Task: estimate the ML-r2SCAN result for the ZnS(001)–Re interface.
Answer: specific interface energy γi 1.74 J/m2

Task: estimate the ML-r2SCAN result for monoclinic ZrSc7Si2 in P2_1/c, #14.
Answer: G 43.3 GPa

Task: estimate the ML-r2SCAN, without spin-orbit coupling, over all directions result for tetragonal Cs7La5B4P7N23 in P4/mmm, #123.
Answer: me* 1.09 m0

Task: estimate the ML-r2SCAN+rVV10 result for ZnF2(100)/MgTi2O5(001) (remark: this method failed a lab check).
Answer: ideal work of separation (W_sep) 0.96 J/m2

Q: What does ML-HSE06 give for triclinic C28H20Cl6N4 in P-1, #2?
A: The estimated band gap Eg is 2.13 eV.

Q: What does ML-r2SCAN give for a monoclinic Sr2NpN3(10-1) slab in C2/m, #12?
A: The VBM depth below vacuum is 2.31 eV.

Task: estimate the ML-r2SCAN result for orthorhombic Pd5Al3 in Cmmm, #65.
Answer: ΔHf -0.82 eV atom⁻¹

Q: What does ML-r2SCAN give for trigonal Be6Nb2Cu6B3 in P3m1, #156?
A: The estimated band gap Eg is 0.00 eV.

Task: estimate the ML-r2SCAN+rVV10 result for orthorhombic Mg2Ti6Zn in Fmmm, #69.
Answer: ħω_p 2.42 eV

Task: estimate the ML-r2SCAN+rVV10 result for ML ZrSe2 in contact with Os(0001).
Answer: ideal work of separation (unrelaxed) 1.47 J/m2

Q: What does ML-r2SCAN give for a hexagonal NaSiBO4(11-21) slab in P6_3, #173?
A: The VBM depth below vacuum is 6.13 eV.

Task: estimate the ML-r2SCAN with HSE06's shift result for a-Ge2As19Te79 (remark: a learned potential made the glass; this method failed a lab check).
Answer: estimated optical band gap Eg from the Tauc plot 0.60 eV

Task: estimate the ML-r2SCAN result for crystalline Cu3Ta in contact with ZrO2 (remark: a learned potential made the glass; this method failed a lab check).
Answer: effective metal work function 3.85 eV

Q: What does ML-r2SCAN give for a hexagonal NaZnP(11-24) slab in P6_3/mmc, #194?
A: The VBM depth below vacuum is 4.12 eV.

Task: estimate the ML-r2SCAN+rVV10 with HSE06 band edges result for the MnO2(100)/SrN6(011) interface, coincidence cell 2.
Answer: valence band offset ΔEv (positive if lower in SrN6) -0.35 eV

Task: estimate the ML-r2SCAN result for triclinic Li8Ag31AuF40 in P1, #1.
Answer: hole effective mass 8.1 m0

Q: What does ML-PBE0 give for tetragonal Ba8Ni23CaO32 in P4/mmm, #123?
A: The estimated band gap Eg is 3.39 eV.

Q: What does ML-HSE06 + SOC give for InAs0.75P0.25/In0.8125Al0.1875As on InP(001) (remark: this method failed a lab check)?
A: The conduction band offset ΔEc (positive if lower in InAs0.75P0.25) is 0.15 eV.

Q: What does ML-r2SCAN give for rhombohedral YIn(GaO3)2 in R-3, #148?
A: The me* is 0.34 m0.

Task: estimate the ML-r2SCAN result for the (100) surface of Ca2GeAsAu2 in Imm2.
Answer: meta-GGA (r2SCAN) adsorption energy for *H -0.29 eV

Q: What does ML-r2SCAN give for tetragonal VUO4 in I4_1md, #109?
A: The ΔHf is -3.13 eV atom⁻¹.

Task: estimate the ML-r2SCAN+rVV10 result for CoAl(110) on V-ended V2AlC(0001) (211 MAX structure) (remark: this method failed a lab check).
Answer: separation work 4.99 J/m2

Q: What does ML-HSE06 give for a-Ga55Si20Sb15Te10 (remark: a learned potential made the glass)?
A: The estimated electronic band gap ignoring tail states is 1.63 eV.

Q: What does ML-r2SCAN+rVV10 with HSE06 band edges give for ML MoTe2 in contact with VN(100) (remark: this method failed a lab check)?
A: The electron injection barrier is 0.30 eV.